compound; symmetry; theory; result
VCoNiPt intermetallic; Imma, #74; ML-r2SCAN; plasma frequency 3.4 eV
Mg5Ga3 intermetallic; Cmmm, #65; ML-r2SCAN; plasma frequency 7.5 eV
Ti3C (titanium carbide); P4_2/mnm, #136; ML-r2SCAN; plasma frequency 2.4 eV
Pt2Zn intermetallic; I4/mmm, #139; ML-r2SCAN; plasma frequency 7.5 eV
Mg3Pt2Zn2 intermetallic; C2/m, #12; ML-r2SCAN; plasma frequency 6.1 eV
Al12Ge (aluminum germanide); R-3, #148; ML-r2SCAN; plasma frequency 8.9 eV
Fe3Mn7LaSiGeB8; R3, #146; ML-r2SCAN; plasma frequency 1.6 eV
Sr5In4Ir3Ru2; C2/c; ML-r2SCAN; plasma frequency 2.3 eV
Ti3Bi; Cmcm; ML-r2SCAN; plasma frequency 1.9 eV
Ca3Cu2Zn2Si4 (calcium copper zinc silicide); Immm, #71; ML-r2SCAN; plasma frequency 3.8 eV
Ti12IrOsAu4 intermetallic; P-62m, #189; ML-r2SCAN; plasma frequency 2.0 eV
Ir2Ni3GaMn9Sc6; P3m1, #156; ML-r2SCAN; plasma frequency 1.5 eV
La2NiAuZn intermetallic; P2_1/m, #11; ML-r2SCAN; plasma frequency 2.9 eV
Sc4Nb2In3N3 (scandium niobium indium nitride); C2/c, #15; ML-r2SCAN; r2SCAN plasma frequency 2.7 eV
W14RuMnTa2Hf; Pm, #6; ML-r2SCAN; plasma frequency 4.3 eV
V4GeMg; P4/mmm, #123; ML-r2SCAN; plasma frequency 2.5 eV